Estimates, from a fitted model

Furthermore, LiCrSe2 exhibits an ML-estimated coefficient of thermal conductivity of 6.1 W/(m K).